Machine-learning estimates, not calculations

| Formula | Symmetry | Case | Theory | Remark | Result |
|---|---|---|---|---|---|
| bixbyite In2O3 | Ia-3 | C_O-V_In pair | ML-HSE06 | shallow levels aren't counted | transition level above valence band (+3/+2) 2.21 eV |
| zincite (ZnO) | - | nearest-neighbour pair of an interstitial Cl atom and an interstitial C atom | ML-HSE06 | - | energy released by the reaction C_i(0) + Cl_i(+1) → C_i–Cl_i(+1) 0.76 eV |
| β-Ga2O3 | - | one Fe atom in place of a host Ga atom and substitutional C on the O site on neighbouring sites | ML-predicted HSE06 | - | fixed-charge binding energy for C_O(-1) + Fe_Ga(-1) → C_O–Fe_Ga(-2) -0.25 eV |
| C | Fd-3m | arsenic migration by the interstitial mechanism, diamond-cubic, charge +1 | estimated r2SCAN | - | activation energy for migration 4.46 eV |
| polar orthorhombic HfO2 | - | nearest-neighbour pair of one S atom in place of a host O atom and La on the Hf sublattice | ML-predicted HSE06 | - | binding energy for E_F pinned at mid-gap 0.25 eV |
| hexagonal La2O3 | - | Hf in place of one La atom next to interstitial Li | estimated HSE06 | - | binding energy of the -2 complex 0.28 eV |
| β-SiC | - | Co_C-H_i complex | estimated HSE06 | - | energy lowering upon pairing, Co_C(0) + H_i(+1) → Co_C–H_i(+1) 1.09 eV |
| α-quartz SiO2 | - | substitutional S on the O site as a nearest neighbour of P on the Si sublattice | ML-estimated HSE06 | - | stabilization energy of the pair in P_Si(+1) + S_O(+1) → P_Si–S_O(+2) -1.28 eV |
| zinc-blende GaAs | - | W_Ga substitutional defect with an interstitial As atom as its nearest neighbour | surrogate HSE06 | - | pair binding energy for a Fermi level at the conduction band's bottom 1.21 eV |
| α-Al2O3 | - | Sr_Al substitutional defect adjacent to one Si atom in place of a host O atom | ML-predicted HSE06 | shallow levels aren't counted | +1/-1 thermodynamic level (from VBM) 3.89 eV |
| HfZrO4 | Pc | B on Hf's site next to Cd on Zr's site, an ordered alloy | ML-predicted HSE06 | - | binding energy (positive if they attract) (B_Hf(-3) + Cd_Zr(-2) → B_Hf–Cd_Zr(-5)) -0.3 eV |
| zinc-blende InP | - | diffusing Ag interstitials [+2] | ML-estimated r2SCAN | - | migration barrier 0.67 eV |